A machine-learned model estimated all of the following values to approximate the stated functional; they are not calculations or measurements. Some random noise has been added.

Checked the ML-HSE binding energy (positive if they attract) (between neutral defects) for Cd on Ge's site next to Sn on Ge's site in zinc-blende SiGe (F-43m, an ordered alloy) and got 0.74 eV.
In the case of Te on Ge's site next to Ti on Ge's site in diamond-cubic Ge (Fd-3m), the association energy for neutral pair from neutral constituents (> 0 is attractive) from ML-HSE is 1.6 eV.
For the complex formed by Bi replacing Ge and N replacing Si (Bi$_{\mathrm{Ge}}$–N$_{\mathrm{Si}}$) in zinc-blende Si$_{0.5}$Ge$_{0.5}$ (ordered mixed crystal), we find the ML-HSE binding energy for neutral pair from neutral constituents (positive = bound) to be about 1.6 eV.
[ML-HSE] The E_bind (> 0 is attractive) for neutral defects for a vacancy of Si next to interstitial Na in zinc-blende SiGe (F-43m, an ordered alloy) is 1.8 eV.
For the total association energy (energy released when the vacancy and all dopants come together, all species neutral) for the Te3V cluster in diamond cubic Si, the ML-HSE value is 8.5 eV.
Modelling a carbon–fluorine defect pair (C_Si–F_i) in zinc blende Si0.5Ge0.5 (an ordered alloy) with ML-HSE, one finds that the pairing energy (positive means attraction) for neutral defects is 0.5 eV.
Density functional theory with ML-HSE puts the binding energy of the complex for neutral pair from neutral constituents (> 0 is attractive) for Mo on Ge's site next to interstitial F in diamond-cubic Ge (Fd-3m) at about 1.44 eV.
